Learned estimates of DFT results for known or invented materials (not calculations).

compound	symmetry	case	theory	remark	result
Na₃Sc₂USe₆	C2/m	neutral Sc vacancy defect, scandium-rich environment	ML-r2SCAN+rVV10	-	defect formation energy 3.65 eV
MoRh₃ contact on c-BN (001)	-	-	ML-r2SCAN	-	γ_int 4.36 J m-2
amorphous Se58Mg37Ti5 oxynitride with 14% N	-	-	ML-HSE06	a learned potential made the glass	estimated electronic gap counting tail states 3.82 eV
ThCuPSe	P3m1	neutral Th vacancy defect, thorium-rich environment	ML-r2SCAN+rVV10	-	defect formation energy 6.95 eV
amorphous 49.1TiO₂–36.6BaO–14.3Ta₂O₅ (mol%)	-	-	ML-r2SCAN+rVV10	a learned potential made the glass	elastic modulus (E) 71 GPa
Nd₈Ga₂Si₃Se₃O₁₇	P1̄	-	ML-r2SCAN+U	-	elastic shear modulus 54 GPa
Sc₃Mg₃In₂	P6̄m2	-	ML-r2SCAN	-	plasma energy ħω_p 3.00 eV
NaAuF₆	R3̄	-	ML-r2SCAN	-	effective mass of electrons 10.7 m_e